Properties predicted by machine learning for known or invented materials (not simulated directly):

[ML-r2SCAN+rVV10] Co2As3S [P21]: predicted band gap = 0.00 eV
[ML-r2SCAN meta-GGA] SrCa2Ag3Ir3 [C2]: predicted band gap = 0.00 eV
[ML-r2SCAN meta-GGA] CaMnZnP2 [P3m1]: predicted band gap = 0.88 eV
[ML-r2SCAN+rVV10] Tl3Ca2Br4Cl2 [I4/mmm]: predicted band gap = 1.40 eV
[ML-r2SCAN meta-GGA] Rb3Ba2NaNpReO11 [P-1]: predicted band gap = 1.15 eV
[ML-r2SCAN+rVV10] WMo₂Te₆ [P-6m2]: predicted band gap = 0.99 eV
[ML-r2SCAN meta-GGA] SrYB12 [Pmm2]: predicted band gap = 0.00 eV
[ML-r2SCAN meta-GGA] ScHf₂ZrN₄ [P2/m]: predicted band gap = 0.00 eV
[ML-r2SCAN meta-GGA] K₅Co₈S₁₀ [P1]: predicted band gap = 0.35 eV
[ML-r2SCAN+rVV10] Sm2Se2S [Pnma] (remark: 4f levels left out): predicted band gap = 0.74 eV
[ML-r2SCAN+rVV10] NbCuCo₃Si₃ [C2/m]: predicted band gap = 0.00 eV
[ML-r2SCAN meta-GGA] ZrNi₅B₂ [P4₁2₁2]: predicted band gap = 0.00 eV